Estimates, from a fitted model

ML-estimated coefficient of thermal expansion [10⁻⁶/K]:
NaAlGeO4: 9.8
GeO₃Zn: 8.2
Sr₂NbAuO₆: 9.3
Ca₂FeWO₆ (space group P2₁/c, No. 14): 10.6
WO(V₂O₇): 9.4
Ba₃As₂: 17.0
TiH₄: 18.7
ZrSe₁.₇₉S₀.₂₁: 13.8
SrCdO₂ (space group Pnma, No. 62): 13.3
Mg₂Sb₀.₉Ir₀.₁: 20.2
Ir₃Se₂ (space group P6₃/mmc, No. 194): 7.9
Co₈GeSi₇: 10.8
NaTiGaO₄: 11.1
In₄Ti₃O₁₂: 10.0
CaBi: 19.6
DyGaTe₃: 12.8